Surrogate-model predictions

When the Nb-on-Hf substitution directly beside the O_i defect in ferroelectric orthorhombic HfO2 is calculated with ML-HSE06, the binding energy associated with Nb_Hf(0) + O_i(-2) → Nb_Hf–O_i(-2) is 0.27 eV.
When a Re_Al substitution beside Nb substituting for Al in corundum (Al2O3) is calculated with ML-HSE06 (remark: shallow levels aren't counted), the transition level above valence band (+3/+2) is 3.07 eV.